Estimates, from a fitted model

For each compound: ML-estimated volume per atom [Å³/atom]; ML-estimated Debye temperature Θ_D [K]; ML-estimated highest Γ-point phonon frequency [cm⁻¹]
Ba2ErTaO6: 14.96 430 820
TcC2Br2NO3: 20.1 180 2200
CaReH4BrO6: 13.20 260 2600
CrGeSbO6: 10.34 620 800
NdAg0.98K0.02P4O12: 13.39 390 1300
LiBe0.99Sr0.01H4NF4: 9.05 410 2700
EuZn2Bi2: 28.4 170 150
La2As7Zn3Ag9: 19.83 220 210